Output of a DFT surrogate for possibly hypothetical materials (not calculations):

1. Tb2MnIr3(01-12) surface in R-3m, No. 166: ML-r²SCAN CO adsorption energy (r2SCAN) -2.97 eV
2. Ga0.875In0.125As/Al0.4375In0.5625As heterojunction on a (001) GaSb substrate: ML-HSE06+SOC (remark: this method failed a lab check) ΔEc (In0.5625Al0.4375As relative to In0.125Ga0.875As) 0.42 eV
3. TiTaC in I41md: ML-GGA-PBEsol bulk modulus 214 GPa
4. amorphous SiTiMgOx (Si:Ti:Mg = 59:25:16): an ML model of a learned potential density 2.66 g/cm3